Estimates, from a fitted model

Columns: ML-estimated Young's modulus [gigapascals]; ML-estimated thermal conductivity [W/(m K)]
Lu(Co2Sn)2 = 145 8.2
Sc0.8C2.2 = 187 30.6
Hf3Zr2C3N2 = 440 39.9
Ti0.97Nb0.03C = 463 41.6
Ti0.1V0.9C = 459 24.3
Tb7Ti2Te2 = 77 1.20
CN2Tl = 32.9 2.57
Ni2SnB2 = 193 34.7
Yb3NbO7 = 197 1.59
AlSiSe = 58 15.6
Fe2.8Ge1.2N0.86 = 195 6.9
ZrVNiTaTe5Co = 63 1.62
Zr0.92Nb0.08C = 410 27.5
NdGeS = 118 8.8
Br2O5 = 28.3 2.19
Ge2Pd = 99 24.6
Ti3MnC2 (P63/mmc) = 265 15.6
V2.37Fe0.63Si = 277 10.0
MgSi = 96 17.6